Estimated by a model fitted to DFT

- 4H-carborundum, Si–Co complex (Si_C–Co_i): ML-estimated DFT-HSE06 E_bind (neutral pair from neutral constituents, positive if bound) 0.45 eV
- o-hafnium(IV) oxide (Pca21, no. 29), Li–Lu complex (LiHf–LuHf): estimated DFT-HSE06 E_bind ((Li_Hf–Lu_Hf)^× from Li_Hf^• + Lu_Hf′, positive if bound) 0.96 eV
- wurtzite zinc monoxide, Ag–Cu complex (AgZn–CuZn): surrogate DFT-HSE06 E_bind (neutral pair from neutral constituents, positive if bound) 0.26 eV
- bixbyite diindium trioxide (Ia-3, no. 206), defect pair of an interstitial Cl atom and an interstitial vanadium atom: ML-predicted DFT-HSE06 E_bind ((Cl_i–vanadium_i)^••• from Cl_i^• + vanadium_i^••, positive if bound) -0.38 eV
- m-zirconium(IV) oxide, vacancy–N complex (V_O–N_i): surrogate DFT-HSE06 E_bind (Fermi level at the host's own trapped hole's level, positive if bound) -0.12 eV